Estimates, from a fitted model

For each compound: ML-estimated refractive index; ML-estimated maximum zone-centre phonon frequency [cm⁻¹]
Cs0.3Rb0.7AuF4: 1.50 576
SmGdS2O9: 1.70 1207
Ca3Co2H12O12: 1.71 3653
RbAlSiO4: 1.54 1060
CsYF4: 1.46 441
Sr3Al2Ag12O12 (space group Ia-3d): 2.28 659
Mn2NiP2O8: 1.73 1155
KCr(SiO3)2: 1.75 1050